formula, symmetry, case, functional, remark, result
ScNi5/AlGaN2(0001) interface, -, -, ML-r2SCAN, -, specific interface energy γ_i 1.0 J/m^2
Ca3WO6(10-1)/Ba2Bi2O5(100) heterostructure, -, -, ML-r2SCAN+rVV10 with HSE06 band edges, -, valence band offset (film relative to the substrate) -1.5 eV
Zr-doped Al at 800 K, -, -, ML-r2SCAN, -, free energy of solute segregation to grain boundaries -0.4 eV
Ba3SiS5, #140, Si on the Ba site, ML-HSE06, further charges may be stable, transition level ε(+/0) measured from the VBM 0.9 eV
BaSr2Ti2H14, #139, -, ML-r2SCAN, -, hole mass 1.3 m_0
Zr4SeS7, Cc, at 300 K, ML-r2SCAN+rVV10, -, k_L (no isotope scattering) 5 W/(m K)
Hg0.6875Cd0.3125S/Al0.75Ga0.25As0.625P0.375 on GaAs(001), -, -, ML-HSE06+SOC, this method failed a lab check, valence band offset (first layer relative to the second layer) -0.2 eV
TlTiS2, #166, -, ML-PBEsol+SOC, -, electron-phonon resistivity at 300 K 59 micro-ohm cm
BaZn3S4, #3, "S on the Zn site, under the most favorable growth conditions for the defect", ML-r2SCAN with HSE06 band edges, further charges may be stable, defect formation energy at mid-gap 1.5 eV
non-crystalline Ge13Si10Sb26Te43Se8, -, -, ML-r2SCAN+D3, a learned potential made the glass, E_form 0.0 eV/atom
Ca2MnSbO6(010) slab, #11, from the bulk band edges, ML-r2SCAN+U, -, ionization potential (IP) 5.0 eV
Fm-3m BaF2(110) on Fm-3m Cs2ZrCl6(110), -, -, ML-r2SCAN+rVV10 with HSE06 band edges, -, valence band offset (film relative to the substrate) -0.9 eV
Cs4KI5, Immm, -, ML-r2SCAN+rVV10, -, formation energy from the elements -1.7 eV/atom
Nb(110)/Mg-terminated cubic perovskite-structured KMgF3(001) interface, -, -, ML-r2SCAN+rVV10 with HSE06 band edges, -, electron barrier height 3.5 eV
non-crystalline 31.6Al2O3-57.9MgO-10.5SiO2 (mol%), -, -, ML-r2SCAN, a learned potential made the glass, estimated E_g including tail states 3.8 eV
I4/mmm SrGa4(112) on I4/mmm Nd2O2Te(103), -, -, ML-r2SCAN+rVV10 with HSE06 band edges, this method failed a lab check; 4f levels left out, electron barrier height 0.9 eV
amorphous H27B43N24C6 at 1.964 g/cm³, -, -, ML-r2SCAN+rVV10, a learned potential made the glass, E_form -0.4 eV/atom
BaPb7Zr7TcO24, #146, "migration of the Tc vacancy, ion charge: 3, path: the easiest", ML-r2SCAN on a learned potential's paths, -, diffusion barrier 3.8 eV
In2Ga5Sb3Se6, #22, -, ML-HSE06, -, estimated band gap 1.1 eV
amorphous Si85Mg15 oxynitride with 43% N, -, -, ML-r2SCAN, a learned potential made the glass, dielectric constant κ (static) 6.9
Ba3ThZrO7, #12, -, ML-DD-RSH-CAM with spin-orbit coupling, -, estimated band gap 6.1 eV
Sr4Ni, P-31m, -, "ML-r2SCAN+rVV10, from the Fermi surface", -, direction-averaged plasma frequency 2.2 eV
In0.6875Ga0.3125As0.625Sb0.375/Al0.25Ga0.75As0.25Sb0.75 on GaSb(001), -, -, ML-HSE06+SOC, this method failed a lab check, conduction band offset (second layer relative to the first layer) 0.6 eV
Zn2In8CoAg56, I4mm, -, ML-r2SCAN, -, shear modulus of elasticity 26 GPa